Surrogate-model predictions

We ran surrogate r²SCAN+rVV10 on the Mo-terminated cubic perovskite-type SrMoO3 (001)–CoAl (110) interface (remark: this method has passed no lab check, and failed one on pairs that react) and found that its W_sep is 2.22 J/m2.